Estimates for ideal, clean interfaces

{"formula": "PrBr3(11-20)/Li3Sb(100) junction", "xc": "ML-r²SCAN+rVV10", "W_sep [J m-2]": 0.5}
{"formula": "Fm-3m YSb(100) on P63/mmc Os(0001)", "xc": "ML-r²SCAN+rVV10", "W_sep [J m-2]": 2.56}